Estimated by a model fitted to DFT

## Sm(0001) [P63/mmc]/Si2N2O(100) [Cmc21] interface
estimated r²SCAN+rVV10 results
remark: this method failed a lab check: work of separation
W_sep: 3.35 J/m2

## Co(10-10) [P63/mmc]/TiSi(001) [Pnma] interface
estimated r²SCAN+rVV10 results
W_sep: 3.48 J/m2

## P63/mmc Co(0001) on I-42d CdSnAs2(110)
estimated r²SCAN+rVV10 results
remark: this method failed a lab check: work of separation
W_sep: 2.05 J/m2

## AuSn(10-11) [P63/mmc]/TiPtSn(100) [F-43m] interface
estimated r²SCAN+rVV10 results
remark: this method failed a lab check: work of separation
W_sep: 2.05 J/m2